Estimated by a model fitted to DFT

| crystal | theory | remark | result |
|---|---|---|---|
| Ti(101̄1) deposited on Pt₂B(101̄0) | ML-r²SCAN+rVV10 | - | work of separation (WoS) 5.31 J/m2 |
| CoGe(100) deposited on CuAl(112̄) | ML-r²SCAN+rVV10 | - | work of separation (WoS) 3.15 J/m2 |
| I-4 Zr3Te(110) on P4/mmm TiAl(001) | ML-r²SCAN+rVV10 | - | work of separation (WoS) 4.01 J/m2 |
| Mo(110)–rock salt-structured KBr(110) interface | ML-r²SCAN+rVV10 | this method failed a lab check: a work of adhesion's change between two substrates | interfacial cleavage energy 0.6 J/m2 |